{"formula": "orthorhombic SrAlAg", "sg": "Pnma, orthorhombic", "xc": "ML-r2SCAN", "ρ [g cm⁻³]": 4.95}
{"formula": "orthorhombic Ca2Cu2Ga3", "sg": "Cmcm, orthorhombic", "xc": "ML-r2SCAN", "ρ [g cm⁻³]": 5.13}